Predictions of a model fitted to DFT

With ML-r2SCAN+rVV10, we obtain for a Nb(110)/LaInO3(010) stack (remark: this method failed a lab check) an ideal work of separation of 3.41 J m-2.

With ML-r2SCAN+rVV10, we obtain for W(110) on TeO2(101) (paratellurite structure) (remark: this method failed a lab check) an ideal work of separation of 2.99 J m-2.

Calculations on CuZn(110) on Mo2C(111) (ζ-Fe2N structure) with ML-r2SCAN+rVV10 (remark: this method failed a lab check) yield an ideal work of separation of 2.93 J m-2.

With ML-r2SCAN+rVV10, we obtain for a Mo(110)/Al-terminated Ti2AlC(0001) stack (remark: this method failed a lab check) an ideal work of separation of 4.26 J m-2.

Calculations on a Co(0001)/MoSi2(101) stack with ML-r2SCAN+rVV10 (remark: this method failed a lab check) yield an ideal work of separation of 4.09 J m-2.

With ML-r2SCAN+rVV10, we obtain for a TiAl(101)/Ga-terminated Ti2GaC(0001) stack (remark: this method failed a lab check) an ideal work of separation of 3.21 J m-2.

Calculations on a Ni(111)/W5Si3(101) stack with ML-r2SCAN+rVV10 (remark: this method failed a lab check) yield an ideal work of separation of 4.50 J m-2.

With ML-r2SCAN+rVV10, we obtain for an Os(0001)/BaWO4(101) stack (remark: this method failed a lab check) an ideal work of separation of 0.58 J m-2.

With ML-r2SCAN+rVV10, we obtain for Be(0001) on ZnWO4(010) (wolframite structure) (remark: this method failed a lab check) an ideal work of separation of 0.85 J m-2.

Calculations on a TiN(001)/SrF2(111) stack with ML-r2SCAN+rVV10 (remark: this method failed a lab check) yield an ideal work of separation of 0.53 J m-2.

With ML-r2SCAN+rVV10, we obtain for Pd(111) on IrO2(101) (rutile structure) (remark: this method failed a lab check) an ideal work of separation of 2.38 J m-2.

Calculations on a Mo(110)/layered boron nitride-structured BN(0001) stack with ML-r2SCAN+rVV10 (remark: this method failed a lab check) yield an ideal work of separation of 0.81 J m-2.

With ML-r2SCAN+rVV10, we obtain for Tl(0001) on In2O3(11−20) (corundum structure) (remark: this method failed a lab check) an ideal work of separation of 0.88 J m-2.

Calculations on Ce(001) on Ti-ended CaTiO3(010) (orthorhombic perovskite structure) with ML-r2SCAN+rVV10 (remark: this method failed a lab check) yield an ideal work of separation of 2.39 J m-2.

With ML-r2SCAN+rVV10, we obtain for a Ga(010)/Pd2Si(0001) stack (remark: this method failed a lab check) an ideal work of separation of 2.41 J m-2.

Calculations on a Ce(111)/O-terminated PtCoO2(01−11) stack with ML-r2SCAN+rVV10 (remark: this method failed a lab check) yield an ideal work of separation of 4.36 J m-2.

Calculations on a Mo(110)/RuO2(101) stack with ML-r2SCAN+rVV10 (remark: this method failed a lab check) yield an ideal work of separation of 4.37 J m-2.

Calculations on an Au(001)/KCl(110) stack with ML-r2SCAN+rVV10 (remark: this method failed a lab check) yield an ideal work of separation of 0.45 J m-2.

Calculations on Os(0001) on BaF2(111) (fluorite structure) with ML-r2SCAN+rVV10 (remark: this method failed a lab check) yield an ideal work of separation of 0.59 J m-2.

With ML-r2SCAN+rVV10, we obtain for a Zn(0001)/SrF2(111) stack (remark: this method failed a lab check) an ideal work of separation of 0.36 J m-2.

With ML-r2SCAN+rVV10, we obtain for In(101) on Ti2N(110) (anti-rutile structure) (remark: this method failed a lab check) an ideal work of separation of 2.59 J m-2.

With ML-r2SCAN+rVV10, we obtain for a Tl(0001)/Nb2O5(110) stack (remark: this method failed a lab check) an ideal work of separation of 0.58 J m-2.

Calculations on a TiN(001)/LaGaO3(100) stack with ML-r2SCAN+rVV10 (remark: this method failed a lab check) yield an ideal work of separation of 1.55 J m-2.

With ML-r2SCAN+rVV10, we obtain for a Nb(110)/Si-terminated La2SiO5(010) stack (remark: this method failed a lab check) an ideal work of separation of 1.36 J m-2.